Estimates, from a fitted model

# ML-estimated Debye temperature [K]; ML-estimated energy of formation [eV/atom]; ML-estimated thermal conductivity [W/(m K)]; ML-estimated compression modulus [GPa]
TmNi₂P₂Ga: 370, -0.93, 13, 137
ZnO3N: 348, -0.84, 1.9, 52
KCl0.3H0.7: 283, -0.91, 2.8, 16.4
Cd₂Ge₃Au: 218, -0.03, 19, 74
Zr6IrTe2: 283, -0.81, 11, 120
Be₂RhAl₂: 597, -0.49, 31, 140
CsMgFeCl6 (space group Fd-3m): 190, -1.74, 1.2, 19.3
LuSb₂O: 202, -1.62, 12, 66
LiAgHgTeS4: 186, -0.38, 0.58, 33.7
hexagonal Tb₆Sn₂Ru (space group P6̄2m): 217, -0.63, 2.7, 63
Co₂NaAs₂: 254, -0.36, 13, 50
Sr₃Si₄Pt₄: 259, -0.95, 11, 111
ordered NaFeAs₁.₅P₀.₅: 286, -0.40, 3.3, 49.7
Ba₀.₅₂Sr₀.₄₈Pb₃: 128, -0.45, 11, 35.1
RhAgIn₃: 218, -0.31, 32, 91
CrO4: 228, -1.07, 3.6, 13.6
NiVSb: 316, -0.26, 5.1, 119
Ga₀.₉Ge₀.₂₅₂Si₀.₅₈₈S: 284, -0.71, 5.3, 35.3
PbSc₆O₁₂: 530, -3.36, 4.2, 174
Mg3AlSi2: 527, -0.18, 7.6, 59
NbSbPd2: 186, -0.52, 9, 152
W₀.₈₅Mo₀.₁₅: 387, -0.03, 130, 305
La3Sb4Pt3: 221, -1.18, 1.7, 101
In₄Al₅Ba₅: 216, -0.40, 6.7, 35.2
Tm₀.₇Dy₁.₃Ru₃Ge₅: 325, -0.64, 3.8, 142
Li₆.₄₆Y₀.₀₄Sn₂: 332, -0.41, 11, 28.4
ReSm₈Br₁₂O₅: 185, -2.69, 0.9, 38.1
Ru₂Ga₂Al₁₀ErSr₂: 376, -0.45, 14, 82
Si₃Mo₃W₂: 510, -0.33, 16, 260
LaFe9Si4: 458, -0.34, 7.5, 144
MgCs₄SeO₆: 203, -1.88, 0.72, 33.4
DyEuTe₃Ag: 171, -1.35, 0.8, 39.0